Output of a DFT surrogate for known or invented materials (not calculations):

RaSrBi₂ (P2₁3, #198) by ML-r2SCAN+rVV10 shifted to the HSE06 gap → η_max of an ideal 0.5 μm thick solar cell (direct transitions only) 24 %
C₈H₉NS (P2₁/c, #14) by ML-r2SCAN shifted to the HSE06 gap → η_max of an ideal 0.5 μm thick solar cell (direct transitions only) 0 %
LuSeO₄Cl (P1̄, #2) by ML-r2SCAN shifted to the HSE06 gap → η_max of an ideal 0.5 μm thick solar cell (direct transitions only) 0 %
Li2SnI4 (R-3m) by ML-r2SCAN+rVV10 shifted to the HSE06 gap → η_max of an ideal 0.5 μm thick solar cell (direct transitions only) 5 %
K₅NpO₆ (C2/m, #12) by ML-r2SCAN shifted to the HSE06 gap + spin-orbit coupling → η_max of an ideal 0.5 μm thick solar cell (direct transitions only) 2 %
Hf2FePdSb2 (I-42d) by ML-r2SCAN shifted to the HSE06 gap → η_max of an ideal 0.5 μm thick solar cell (direct transitions only) 17 %
Na₃PtHMo₂O₆Cl₂ (Cmc2₁, #36) by ML-r2SCAN shifted to the HSE06 gap → η_max of an ideal 0.5 μm thick solar cell (direct transitions only) 5 %
ScAl₅InAg₃Se₁₂ (C2, #5) by ML-r2SCAN+rVV10 shifted to the HSE06 gap → η_max of an ideal 0.5 μm thick solar cell (direct transitions only) 10 %
Al₄NiO₇ (Pmn2₁, #31) by ML-r2SCAN shifted to the HSE06 gap → η_max of an ideal 0.5 μm thick solar cell (direct transitions only) 0 %
Be₄B₆O₁₂S (R3c, #161) by ML-r2SCAN shifted to the HSE06 gap → η_max of an ideal 0.5 μm thick solar cell (direct transitions only) 0 %
MgSnTeO6 (C2/c) by ML-r2SCAN shifted to the HSE06 gap → η_max of an ideal 0.5 μm thick solar cell (direct transitions only) 0 %
WP₂O₈ (C2/m, #12) by ML-r2SCAN+rVV10 shifted to the HSE06 gap → η_max of an ideal 0.5 μm thick solar cell (direct transitions only) 0 %
Ce3ZrTa4O18 (Cmce) by ML-r2SCAN shifted to the HSE06 gap → η_max of an ideal 0.5 μm thick solar cell (direct transitions only) 1 %
C₁₂H₃₀IKN₆Pt₆ (R3̄, #148) by ML-r2SCAN+rVV10 shifted to the HSE06 gap → η_max of an ideal 0.5 μm thick solar cell (direct transitions only) 8 %
Gd₃Sc₂Al₃O₁₂ (Ia3̄d, #230) by ML-r2SCAN+rVV10 shifted to the HSE06 gap → η_max of an ideal 0.5 μm thick solar cell (direct transitions only) 0 %
BaMg₂CaO₄ (Cmcm, #63) by ML-r2SCAN shifted to the HSE06 gap → η_max of an ideal 0.5 μm thick solar cell (direct transitions only) 0 %
C6Br2F4 (P21/c) by ML-r2SCAN+rVV10 shifted to the HSE06 gap → η_max of an ideal 0.5 μm thick solar cell (direct transitions only) 0 %
Li₄VCu₂Si₄F₂₂ (Pbam, #55) by ML-r2SCAN shifted to the HSE06 gap → η_max of an ideal 0.5 μm thick solar cell (direct transitions only) 2 %
TlCuCoBr4 (P43212) by ML-r2SCAN+U+rVV10 shifted to the HSE06 gap → η_max of an ideal 0.5 μm thick solar cell (direct transitions only) 6 %
MgMoCl₆ (P3̄1c, #163) by ML-r2SCAN+U shifted to the HSE06 gap → η_max of an ideal 0.5 μm thick solar cell (direct transitions only) 18 %
LiMnAsO4 (Pnma) by ML-r2SCAN+U shifted to the HSE06 gap → η_max of an ideal 0.5 μm thick solar cell (direct transitions only) 0 %
ZnAl2Te4 (I-4) by ML-r2SCAN shifted to the HSE06 gap → η_max of an ideal 0.5 μm thick solar cell (direct transitions only) 7 %
CaSr₂WN₄ (Pmn2₁, #31) by ML-r2SCAN shifted to the HSE06 gap → η_max of an ideal 0.5 μm thick solar cell (direct transitions only) 1 %
SrNi₂S₄ (P2₁/m, #11) by ML-r2SCAN+rVV10 shifted to the HSE06 gap → η_max of an ideal 0.5 μm thick solar cell (direct transitions only) 20 %